A fitted model's guesses for real and hypothetical materials (not simulated directly)

ML-HSE06 + SOC gives the Ge0.875Si0.125/Ge0.25Si0.75 interface, coherently strained to (110)-oriented Si0.5Ge0.5 (remark: this method failed a lab check) a conduction band step from Si0.125Ge0.875 to Si0.75Ge0.25 of -0.3 eV. ML-r²SCAN gives a single vanadium impurity atom in bcc elemental tantalum a heat of solution with respect to the pure elemental solute of 0.3 eV. ML-HSE06 gives K8Si3GeAs8 (Ibam) an estimated electronic band gap of 1.5 eV. ML-HSE06 gives barium orthothiosilicate (P2_13) an estimated electronic band gap of 4.3 eV. ML-r²SCAN+rVV10 gives LaSbS3 (P2_1/c) (remark: without LO-TO splitting) a highest Γ-point phonon frequency of 360 cm-1. ML-r²SCAN gives the (0 4 1) surface of Mg3In2 (Cmcm) a γ_surf of 0.6 J/m2. ML-HSE06 gives RuRb2O3 (P6_3/m) an estimated electronic band gap of 3.1 eV. ML-r²SCAN gives TaMg2N3 (P-1) a valence-band hole effective mass of 0.8 m0. ML-r²SCAN+rVV10 predicts that RhLa4Te3 (P2/c) has an estimated electronic band gap of 0.0 eV. ML-PBE0 gives Ag3YLa2Sr3F18 (P3) an estimated electronic band gap of 6.0 eV. ML-r²SCAN+rVV10 gives a neutral B vacancy in Cu2BSiS4 (I-42m) (B-rich) a formation energy of 0.0 eV. ML-r²SCAN+U predicts that AgRuHoS4 (I-4) has a valence-band hole effective mass of 1.9 m0. ML-r²SCAN gives dithulium trisulfide (P2_1/c) a valence-band hole effective mass of 0.8 m0. ML-HSE06 predicts that K6Ba6In5AlP12 (P2/c) has an estimated electronic band gap of 1.8 eV. ML-r²SCAN+rVV10 gives Cu2O(111) [Pn-3m] on an InGaO3(0001) [P6_3/mmc] substrate (remark: this method failed a lab check) an ideal work of separation of 1.3 J/m2. ML-r²SCAN+rVV10 predicts that a film of Tl(0001) on MgF2(101) (remark: this method failed a lab check) has an ideal work of separation of 0.3 J/m2. ML-r²SCAN predicts that the (1 0 1) surface of Ga2Ir2Na (P4/nmm) has a γ_surf of 1.1 J/m2. ML-r²SCAN+rVV10 gives a film of AgMg(110) on B-terminated TiB2(0001) (remark: this method failed a lab check) an ideal work of separation of 3.3 J/m2. ML-r²SCAN with HSE06 band edges predicts that a substitutional Li impurity at the Zn site in lanthanum zinc titanate (P2_1/c) (in the growth that favours it most) (remark: further charges may be stable) has a defect formation energy with EF halfway between the VBM and CBM of -0.6 eV. ML-r²SCAN predicts that Al and Si on each other's sites in AlZr3Si2Se3 (Pmmn) (charge: 0) has an antisite pair formation energy (nearby sites) of 0.8 eV. ML-HSE06 predicts that MgBF5 (C2/c) has an ion-clamped dielectric constant of 1.9. ML-r²SCAN predicts that Ge and As on each other's sites in K6Si2GeAs6 (Pc) (charge: 0) has an antisite pair formation energy (nearby sites) of 1.1 eV. ML-r²SCAN+rVV10 gives 2L-LiInCl4O12 (remark: this method failed a lab check) a W_sep of 0.32 J/m2. ML-r²SCAN+U gives Cu3Re2O10 (P-3m1) an incompressibility of 28 GPa. ML-r²SCAN predicts that CuPdLaAs2 (I-4m2) has an incompressibility of 100 GPa. ML-r²SCAN+rVV10 gives the (1 0 1) surface of Bi4Pd3Sr2 (Fmmm) a work function φ of 3.8 eV. ML-HSE06 predicts that Tb on Zn's site in Ag2ZnSnS4 (I-42m) (remark: further charges may be stable; 4f levels left out) has a (+1/0) CTL above the VBM of 1.3 eV. ML-r²SCAN predicts that amorphous SiO2-MgO-Y2O3-Al2O3 (25.9 mol% MgO, 11.8 mol% Y2O3 and 5.9 mol% Al2O3, balance SiO2) (remark: a learned potential made the glass) has an estimated electronic gap counting tail states of 4.5 eV. ML-r²SCAN gives Ni2GaGd (Cm) an elastic shear modulus of 41 GPa. ML-r²SCAN+rVV10 gives amorphous TiO2-Al2O3-La2O3 (24.3 mol% Al2O3 and 18.6 mol% La2O3, balance TiO2) (remark: a learned potential made the glass) a modulus of elasticity in tension of 109 GPa. ML-r²SCAN predicts that KLi7Cu3Si3O13 (I4) has an effective mass of electrons of 15 m0. ML-HSE06 on a learned potential's paths gives Mg vacancy hopping in chalcopyrite magnesium germanium diarsenide (ion charge: 2, path: the easiest) an E_mig of 0.7 eV.